Surrogate-model predictions

Within ML-estimated HSE06, a complex of a Fe atom at an interstitial site and an extra, interstitial K atom in wurtzite GaN is found to have an association energy for Fe_i(+2) + K_i(+1) → Fe_i–K_i(+3) of -0.65 eV. Within surrogate HSE06, Y on Si's site next to interstitial Li in α-quartz SiO2 (P3221) is found to have a binding energy for all-neutral constituents of 7.01 eV. Within ML-estimated HSE06, Cl on the C sublattice with Ba on the C sublattice as its nearest neighbour in 4H-SiC is found to have a binding energy (attraction positive) for Ba_C(-1) + Cl_C(+1) → Ba_C–Cl_C(0) of 2.05 eV. Within surrogate HSE06, the V_O defect immediately neighbouring a single Re atom replacing Hf in monoclinic HfO2 (P21/c) is found to have a charge-conserving binding energy for Re_Hf(+2) + v_O(+2) → Re_Hf–v_O(+4) of -0.77 eV.